Estimates for ideal, clean interfaces

We ran estimated r²SCAN+rVV10 on Pt2B(0001) on Ga2Se3(010) (remark: this method failed a lab check: work of separation) and found that its work of separation is 1.7 J/m^2.